Output of a DFT surrogate (not simulated directly):

Sr6RhPt [Amm2] was studied in ML-DFT-r2SCAN, where its shear elastic modulus equals 12.0 GPa. Within ML-DFT-r2SCAN, Ba3MgSc4Al19Rh2 [Pmmn, orthorhombic] is found to have a shear elastic modulus of 48.5 GPa. NiV2Ga3 [Cmmm] was studied in ML-DFT-r2SCAN, where its shear elastic modulus equals 79 GPa. Ni2PbAuO4 [Pnnm, orthorhombic] was studied in ML-r2SCAN+U, where its shear elastic modulus equals 36.9 GPa. Within ML-DFT-r2SCAN, Mg2Ag5Sn2 [Amm2, orthorhombic] is found to have a shear elastic modulus of 18.8 GPa. PrYCu4Pt2Au4 [F-43m, cubic] was studied in ML-DFT-PBEsol, where its shear elastic modulus equals 35.7 GPa. Within ML-r2SCAN+U, Cr2Cu3MoW6O24 [P2, monoclinic] is found to have a shear elastic modulus of 61 GPa. CaLaGePt [Pnma, orthorhombic] was studied in ML-DFT-r2SCAN, where its shear elastic modulus equals 26.7 GPa. Within ML-DFT-r2SCAN, RbB4CN3 [Pccn, orthorhombic] is found to have a shear elastic modulus of 54 GPa. Within ML-DFT-r2SCAN, La2In6Fe6CoRh5 [Imma, orthorhombic] is found to have a shear elastic modulus of 47.4 GPa. Within ML-r2SCAN+rVV10, AgZnInTe3 [Cc, monoclinic] is found to have a shear elastic modulus of 16.8 GPa. Within ML-r2SCAN+rVV10, MgGaTe4H4 [P-3m1] is found to have a shear elastic modulus of 8.5 GPa. Co6Zn5P [P2_1/m, monoclinic] was studied in ML-DFT-r2SCAN, where its shear elastic modulus equals 70 GPa. Li3Am3Mg10Hg20Se12S24 [P-1, triclinic] was studied in ML-r2SCAN+rVV10, where its shear elastic modulus equals 13.1 GPa. Na3Rh4Ga4 [I-43m, cubic] was studied in ML-DFT-r2SCAN, where its shear elastic modulus equals 33.6 GPa. Ti4Ca3In4 [P-43m] was studied in ML-DFT-r2SCAN, where its shear elastic modulus equals 31.0 GPa. KUO2(VO3)3 [C2/c, monoclinic] was studied in ML-DFT-r2SCAN, where its shear elastic modulus equals 17.0 GPa. La2Y3Ir2 [C2/m, monoclinic] was studied in ML-DFT-r2SCAN, where its shear elastic modulus equals 23.9 GPa. Within ML-r2SCAN+rVV10, Cu2PdTe6 [P2_1/c, monoclinic] is found to have a shear elastic modulus of 21.5 GPa. Within ML-DFT-r2SCAN, Mn6GaSe2 [I4mm, tetragonal] is found to have a shear elastic modulus of 25.2 GPa. Within ML-r2SCAN+rVV10, H36C25S3N10O5 [R-3] is found to have a shear elastic modulus of 6.4 GPa. Within ML-DFT-r2SCAN, Co2GaGe [P21] is found to have a shear elastic modulus of 87 GPa. Au2PdIn [Pm, monoclinic] was studied in ML-DFT-r2SCAN, where its shear elastic modulus equals 24.5 GPa. Within ML-DFT-r2SCAN, LaPd6Si4 [P-6m2, hexagonal] is found to have a shear elastic modulus of 54 GPa.